Machine-learning estimates, not calculations

1. crystalline InGaZnO4, with Ga and Zn ordered in rows, As_O-V_In complex: estimated HSE06 binding energy (positive if they attract) (Fermi level at the conduction band's bottom) 0.66 eV
2. rock-salt MgO, single Cl atom replacing O paired with Sc on the Mg sublattice at nearest-neighbour distance: ML-HSE06 binding energy (positive if they attract) (Cl_O(+1) + Sc_Mg(0) → Cl_O–Sc_Mg(+1)) 0.22 eV
3. α-quartz SiO2 in P3221, zinc atom occupying a silicon site paired with interstitial fluorine: surrogate HSE06 binding energy (positive if they attract) (between neutral defects) 1.4 eV
4. HfO2 in Pca21, Nb_Hf-Zr_Hf complex: ML-HSE06 equilibrium binding energy at mid-gap 0.01 eV
5. Si in Fd-3m, W migration by the interstitial mechanism, diamond-cubic, charge 0: ML-predicted r2SCAN migration energy 1.88 eV
6. beta-Si3N4 in P63/m, Na on Si's site next to Sn on Si's site: ML-HSE06 (remark: shallow levels aren't counted) thermodynamic charge transition level (+1/0) from the valence band 0.45 eV
7. WSe2 in P63/mmc, S interstitial carrying total charge +2, bulk 2H: estimated r2SCAN rate-limiting migration barrier 1.22 eV
8. α-Al2O3 in R-3c, first-neighbour pair formed by a single H interstitial and one Sn atom in place of a host Al atom: estimated HSE06 fixed-charge binding energy (q = 0) 1.74 eV
9. BeO in P63mc, interstitial Pt diffusion, wurtzite, charge 0: ML-HSE06 migration barrier 0.86 eV
10. ZnO in P63mc, mobile interstitial Fe in the +1 charge state, wurtzite: estimated r2SCAN activation energy for migration 0.49 eV
11. h-BN in P63/mmc, C_B substitutional defect directly beside Sn on the B sublattice: ML-HSE06 binding energy (positive if they attract) (C_B(-1) + Sn_B(-1) → C_B–Sn_B(-2)) 0.88 eV
12. hexagonal La2O3, Mo_La-Sb_La complex: ML-estimated HSE06 (remark: shallow levels aren't counted) thermodynamic +4/+3 level above the valence band 2.24 eV